Estimates, from a fitted model

For each compound: ML-estimated bulk modulus [gigapascals]; ML-estimated enthalpy of formation [eV/atom]; ML-estimated Debye characteristic temperature [K]; ML-estimated mean atomic volume [Å^3]; ML-estimated highest phonon frequency [wavenumbers]
indium aluminum arsenide (In0.01Al0.99As) | 74 -0.58 390 22.7 374
TaO0.686C0.294 (space group #225) | 300 -1.5 350 11.46 564
aluminum arsenide (Al6As) | 75 -0.10 410 18.42 372
SbS2 | 29 -0.25 220 23.6 427
Tb3B12Pt3C5 | 210 -0.50 520 10.30 1341
Mg3Sb1.4925Bi0.4726As0.0249Te0.01 | 42 -0.46 210 26.5 255
lithium tantalum indium selenide (Li5TaIn2Se8) | 31 -1.1 200 23.8 361
Ce2MnIn8 intermetallic | 63 -0.39 200 24.7 187
Al13Ge3ClO25 | 180 -3.1 770 10.51 926
K3TeCl5O2 | 14 -1.6 180 25.6 745
GdFe4AsPO8 | 110 -2.1 410 12.51 963
B4.3Co2.7 | 270 -0.25 810 7.57 832
Bi2SF4 (space group #166) | 46 -2.0 220 16.36 456
holmium selenide (Ho2Se3) | 60 -2.1 230 27.1 205
TmMn2 intermetallic | 90 -0.14 300 17.17 262
Pr5Si2Sb2 | 63 -1.0 240 28.5 275
CaFe3As3 | 65 -0.46 270 16.86 282
tantalum vanadium nitride (TaV2N2) | 270 -1.0 530 10.76 650
strontium praseodymium platinum oxide (Sr2PrPtO6) (space group #14) | 140 -2.6 360 14.01 685
BaH4SO6 | 34 -1.8 290 11.44 2941
CoZn intermetallic | 150 -0.11 400 12.38 253
Nd2(TeO4)3 (space group C2/c) | 120 -2.0 390 13.31 814
Cs3BH6 | 12 -0.36 160 21.2 2086
Ba3Pb0.1Ge0.9O | 44 -1.5 200 31.0 282